Estimates for ideal, clean interfaces

Q: What does surrogate r2SCAN+rVV10 give for tetragonal AlInAs2(112) [zincblende (110)] covered by monoclinic BaBiO3(111)?
A: The ideal work of separation is 1.92 J/m2.

Task: estimate the surrogate r2SCAN+rVV10 result for AlB2-type ThNi2(10-11) covered by orthorhombic YGe3(001).
Answer: ideal work of separation 2.78 J/m2

Q: What does surrogate r2SCAN+rVV10 give for rhombohedral TlErS2(0001) covered by orthorhombic Fe3Al2Si4(001) (remark: this method failed a lab check: work of separation)?
A: The ideal work of separation is 0.7 J/m2.

Task: estimate the surrogate r2SCAN+rVV10 result for orthorhombic TlI(111) covered by orthorhombic ZrPtGe(001) (remark: this method failed a lab check: work of separation).
Answer: ideal work of separation 1 J/m2

Q: What does surrogate r2SCAN+rVV10 give for monoclinic Nb6C5(11-1) covered by hexagonal WN(10-10)?
A: The ideal work of separation is 2.66 J/m2.

Task: estimate the surrogate r2SCAN+rVV10 result for I4/mmm Mn2Au(103) on Pm-3m AuZn(100).
Answer: ideal work of separation 2.47 J/m2

Q: What does surrogate r2SCAN+rVV10 give for trigonal Pr2O3(0001) covered by monoclinic YTaO4(010)?
A: The ideal work of separation is 1.48 J/m2.

Task: estimate the surrogate r2SCAN+rVV10 result for cubic MgPd(111) covered by α-W(111).
Answer: ideal work of separation 4.76 J/m2

Q: What does surrogate r2SCAN+rVV10 give for orthorhombic RbO(013) covered by cubic PbTiO3(110)?
A: The ideal work of separation is 0.4 J/m2.

Q: What does surrogate r2SCAN+rVV10 give for Im-3m Ra(110) on P63mc InN(0001)B (remark: this method failed a lab check: work of separation)?
A: The ideal work of separation is 2.37 J/m2.

Q: What does surrogate r2SCAN+rVV10 give for Cmcm NbB(010) on Pnma PbCl2(100) (remark: this method failed a lab check: work of separation)?
A: The ideal work of separation is 1.53 J/m2.

Task: estimate the surrogate r2SCAN+rVV10 result for monoclinic Cu2GeSe3(010) covered by tetragonal BaTiO3(110).
Answer: ideal work of separation 1.12 J/m2

Task: estimate the surrogate r2SCAN+rVV10 result for rhombohedral NaBiO3(0001) covered by cubic Laves phase ScNi2(111) (remark: this method failed a lab check: work of separation).
Answer: ideal work of separation 5.25 J/m2

Q: What does surrogate r2SCAN+rVV10 give for P3121 Se(10-10) on P21/m ZrS3(001)?
A: The ideal work of separation is 0.24 J/m2.

Task: estimate the surrogate r2SCAN+rVV10 result for tetragonal BAsO4(100) covered by CrB-type NiB(010) (remark: this method failed a lab check: work of separation).
Answer: ideal work of separation 0.47 J/m2

Task: estimate the surrogate r2SCAN+rVV10 result for P6222 CrSi2(10-10) on F-43m ZrCoBi(110).
Answer: ideal work of separation 3.4 J/m2

Q: What does surrogate r2SCAN+rVV10 give for Im-3m Li(110) on Fm-3m Cu(110)?
A: The ideal work of separation is 2.21 J/m2.

Task: estimate the surrogate r2SCAN+rVV10 result for Im-3m Mo(110) on Pnma LaGaO3(100) (remark: this method failed a lab check: work of separation).
Answer: ideal work of separation 2.47 J/m2

Q: What does surrogate r2SCAN+rVV10 give for tetragonal Zr5Te4(110) covered by bcc V(100)?
A: The ideal work of separation is 2.21 J/m2.

Q: What does surrogate r2SCAN+rVV10 give for fcc Pt(100) covered by cubic Ba3SnO(110)?
A: The ideal work of separation is 1.98 J/m2.

Task: estimate the surrogate r2SCAN+rVV10 result for cubic GaN(110) covered by rhombohedral CuRhO2(10-11).
Answer: ideal work of separation 2.15 J/m2

Task: estimate the surrogate r2SCAN+rVV10 result for orthorhombic K2PtS2(001) covered by cubic LaTe(100) (remark: this method failed a lab check: work of separation).
Answer: ideal work of separation 0.26 J/m2

Q: What does surrogate r2SCAN+rVV10 give for hexagonal NbN(10-11) covered by body-centered tetragonal In(101)?
A: The ideal work of separation is 2.6 J/m2.

Task: estimate the surrogate r2SCAN+rVV10 result for rhombohedral GaF3(11-20) covered by cubic PbSe(100).
Answer: ideal work of separation 0.51 J/m2